Estimated by a model fitted to DFT

orthorhombic ZrGe2(001)/β-FeSi2(110)
functional: estimated r2SCAN+rVV10
remark: this method failed a lab check: work of separation
work of separation: 2.26 J/m²

KTaO3(110) covered by Rh(001)
functional: estimated r2SCAN+rVV10
remark: this method failed a lab check: a work of adhesion's change between two substrates
work of separation: 1.32 J/m²

orthorhombic AuSn4(010)/tetragonal ZrSiS(001)
functional: estimated r2SCAN+rVV10
work of separation: 0.46 J/m²

Fm-3m Ir(111) on F-43m YNiBi(110)
functional: estimated r2SCAN+rVV10
remark: this method failed a lab check: work of separation
work of separation: 3.24 J/m²

bcc Mo(111)/hexagonal TiB2(0001)
functional: estimated r2SCAN+rVV10
work of separation: 4.86 J/m²

fcc Cu(110)/orthorhombic YF3(101)
functional: estimated r2SCAN+rVV10
remark: this method failed a lab check: work of separation
work of separation: 0.54 J/m²

P3121 GeO2(10-11) on Fm-3m CaO(100)
functional: estimated r2SCAN+rVV10
work of separation: 1.81 J/m²

hexagonal ScTe(10-11)/cubic VN(100)
functional: estimated r2SCAN+rVV10
work of separation: 1.46 J/m²

cubic YZn(110)/cubic ZrRu(111)
functional: estimated r2SCAN+rVV10
work of separation: 3.59 J/m²

cubic Li2Te(111)/orthorhombic La2TiO5(001)
functional: estimated r2SCAN+rVV10
work of separation: 1.05 J/m²

L12 ThRh3(100)/tetragonal Nb4N5(100)
functional: estimated r2SCAN+rVV10
work of separation: 3.31 J/m²

monoclinic TaS3(10-1)/rhombohedral Th3N4(0001)
functional: estimated r2SCAN+rVV10
remark: this method failed a lab check: work of separation
work of separation: 0.61 J/m²

P63mc CdS(10-10) on Pnma SnS(100)
functional: estimated r2SCAN+rVV10
work of separation: 0.42 J/m²

CsCl-type NdCd(110)/tetragonal CdSnAs2(110)
functional: estimated r2SCAN+rVV10
remark: this method failed a lab check: work of separation
work of separation: 1.61 J/m²

YVO4(100) covered by Os(0001)
functional: estimated r2SCAN+rVV10
remark: this method failed a lab check: a work of adhesion's change between two substrates
work of separation: 1.11 J/m²

tetragonal ScVO4(100)/tetragonal Sm2O2Te(101)
functional: estimated r2SCAN+rVV10
work of separation: 1.02 J/m²

SrO(110) covered by V(110)
functional: estimated r2SCAN+rVV10
remark: this method failed a lab check: a work of adhesion's change between two substrates
work of separation: 1.96 J/m²

Fm-3m Au(111) on Cmcm AgCuS(001)
functional: estimated r2SCAN+rVV10
remark: this method failed a lab check: work of separation
work of separation: 1.76 J/m²

B20 PdGa(111)/hexagonal AuSn(0001)
functional: estimated r2SCAN+rVV10
work of separation: 2.44 J/m²

I4/mcm Ta2Si(101) on R-3m Y2C(0001)
functional: estimated r2SCAN+rVV10
work of separation: 2.81 J/m²

CsCl-type PrCd(110)/rhombohedral KLaO2(10-14)
functional: estimated r2SCAN+rVV10
remark: this method failed a lab check: work of separation
work of separation: 0.79 J/m²

tetragonal CuAu(101)/β-Mo2N(001)
functional: estimated r2SCAN+rVV10
work of separation: 2.81 J/m²

orthorhombic V2C(110)/antiperovskite Sr3BiN(110)
functional: estimated r2SCAN+rVV10
remark: this method failed a lab check: work of separation
work of separation: 2.65 J/m²

hexagonal LiPd(10-10)/hexagonal Ni3N(10-11)
functional: estimated r2SCAN+rVV10
work of separation: 3.58 J/m²